CuInSiS₄ (I4̄), Sn(In) center
functional: ML-r2SCAN with HSE06 band edges
remark: further charges may be stable
charge-state transition level (0/-1) referenced to the VBM: 1.84 eV

Cs₂KZrOF₅ (R3), Na(K) center
functional: ML-r2SCAN with HSE06 band edges
remark: further charges may be stable
charge-state transition level (0/-1) referenced to the VBM: 6.56 eV

Si29Ge4C9 (Cmc21), Ge on Si's site
functional: ML-r2SCAN with HSE06 band edges
remark: further charges may be stable
charge-state transition level (0/-1) referenced to the VBM: 1.33 eV

KTP-type rubidium titanyl phosphate, N(O) center
functional: ML-hybrid DFT (HSE06)
remark: further charges may be stable
charge-state transition level (0/-1) referenced to the VBM: 2.07 eV

ordered Al₀.₂₅Ga₀.₇₅N (P3m1), Mg(Ga) center
functional: ML-hybrid DFT (HSE06)
remark: further charges may be stable
charge-state transition level (0/-1) referenced to the VBM: 0.33 eV

gallium selenide (R3m), N(Se) center
functional: ML-r2SCAN+rVV10 with HSE06 band edges
remark: further charges may be stable
charge-state transition level (0/-1) referenced to the VBM: 0.18 eV

lanthanum oxide (C2/m), C(O) center
functional: ML-r2SCAN with HSE06 band edges
remark: further charges may be stable
charge-state transition level (0/-1) referenced to the VBM: 2.82 eV

copper magnesium indium sulfide CuMg₂InS₄ (I4̄2m), Ni(Mg) center
functional: ML-r2SCAN with HSE06 band edges
remark: further charges may be stable
charge-state transition level (0/-1) referenced to the VBM: 2.07 eV

actinium chloride (P6₃/m), Se(Cl) center
functional: ML-DD-RSH-CAM
remark: further charges may be stable
charge-state transition level (0/-1) referenced to the VBM: 3.94 eV

aluminum nitride (F4̄3m), Mg(Al) center
functional: ML-r2SCAN with HSE06 band edges
remark: further charges may be stable
charge-state transition level (0/-1) referenced to the VBM: 1.20 eV

germanium disulfide (P4₂/nmc), As(S) center
functional: ML-hybrid DFT (HSE06)
remark: further charges may be stable
charge-state transition level (0/-1) referenced to the VBM: 1.60 eV

SrLaIn3IrO10 (P-1), O on La's site
functional: ML-hybrid DFT (HSE06)
remark: further charges may be stable
charge-state transition level (0/-1) referenced to the VBM: 1.20 eV

Zn₂Si₂AsP₃ (C2), Li(Zn) center
functional: ML-hybrid DFT (HSE06)
remark: further charges may be stable
charge-state transition level (0/-1) referenced to the VBM: 0.02 eV

AgCaPO₄ (P2₁/c), Ag(Ca) center
functional: ML-hybrid DFT (HSE06)
remark: further charges may be stable
charge-state transition level (0/-1) referenced to the VBM: 0.96 eV

copper vanadium selenide (P4̄3m), Cuᵢ center
functional: ML-hybrid DFT (HSE06)
remark: further charges may be stable
charge-state transition level (0/-1) referenced to the VBM: 1.51 eV

Ba2InTaO6 (Fm-3m), O vacancy
functional: ML-DD-RSH-CAM
remark: further charges may be stable
charge-state transition level (0/-1) referenced to the VBM: 5.74 eV

ZnIn₂TeSe₃ (P1), As(Se) center
functional: ML-hybrid DFT (HSE06)
remark: further charges may be stable
charge-state transition level (0/-1) referenced to the VBM: 0.64 eV

BaCuSi₂P₃ (P2₁/m), C(P) center
functional: ML-r2SCAN with HSE06 band edges
remark: further charges may be stable
charge-state transition level (0/-1) referenced to the VBM: 0.08 eV

magnesium zinc selenide MgZn₂Se₃ (Cc), Li(Mg) center
functional: ML-r2SCAN with HSE06 band edges
remark: further charges may be stable
charge-state transition level (0/-1) referenced to the VBM: 0.41 eV

silver bismuth sulfide Ag₅BiS₄ (Cmc2₁), Va(Ag) center
functional: ML-r2SCAN with HSE06 band edges
remark: further charges may be stable
charge-state transition level (0/-1) referenced to the VBM: 0.01 eV

BaAg₂SnSeS₃ (P1), K(Ba) center
functional: ML-hybrid DFT (HSE06)
remark: further charges may be stable
charge-state transition level (0/-1) referenced to the VBM: 0.03 eV

CaSb₂O₄ (P4₂/mbc), N(O) center
functional: ML-hybrid DFT (HSE06)
remark: further charges may be stable
charge-state transition level (0/-1) referenced to the VBM: 1.30 eV

BaYSe₂F (P4/mmm), Va(Y) center
functional: ML-hybrid DFT (HSE06)
remark: further charges may be stable
charge-state transition level (0/-1) referenced to the VBM: 0.54 eV

barium zirconium rhenium oxide Ba₂₄Zr₅ReO₃₆ (P3̄), Mo(Re) center
functional: ML-hybrid DFT (HSE06)
remark: further charges may be stable
charge-state transition level (0/-1) referenced to the VBM: 1.33 eV